{"formula": "P6/mmm VB2(10-11) deposited on I23 Bi12GeO20(110)", "xc": "ML-r2SCAN+rVV10 with HSE06 band edges", "remark": "this method failed a lab check", "n-SBH [eV]": 1.2}
{"formula": "Fm-3m Th(100) on P21/c Ag2SiS3(001)", "xc": "ML-r2SCAN+rVV10 with HSE06 band edges", "remark": "this method failed a lab check", "n-SBH [eV]": 0.7}
{"formula": "Pm-3m NiAl(110) deposited on P63mc CdS(0001)B, coincidence cell 4", "xc": "ML-r2SCAN+rVV10 with HSE06 band edges", "remark": "this method failed a lab check", "n-SBH [eV]": 0.4}
{"formula": "P63/mmc Cr2AlC(0001) on P21212 As2SO6(001)", "xc": "ML-r2SCAN+rVV10 with HSE06 band edges", "remark": "this method failed a lab check", "n-SBH [eV]": 3.0}